Estimated by a model fitted to DFT

compound  theory  remark  work of separation [J/m²]
tungsten(110) (Im-3m) on orthorhombic Pd7Se4(110)  ML-predicted r2SCAN+rVV10  -  3.8
cubic lead titanate (100) on orthorhombic InGaN2(010) [wurtzite (10-10)]  ML-predicted r2SCAN+rVV10  -  1.5
cubic HfIr3(100) on titanium dioxide (101) (I41/amd)  ML-predicted r2SCAN+rVV10  this method failed a lab check: work of separation  2.1
tantalum(110)/O-terminated PdCoO2(0001) interface  ML-predicted r2SCAN+rVV10  this method has passed no lab check, and failed one on pairs that react  5.4
R-3m Sb2Te3(0001) on P-3m1 SnS2(0001)  ML-predicted r2SCAN+rVV10  -  0.2
orthorhombic TaVO5(100) on trigonal SrMg2As2(10-11)  ML-predicted r2SCAN+rVV10  -  0.6
hexagonal tantalum digermanide (10-11) on cubic sodium(110)  ML-predicted r2SCAN+rVV10  -  1.4
cubic zinc gallate (111) on orthorhombic strontium zinc oxide (001)  ML-predicted r2SCAN+rVV10  -  2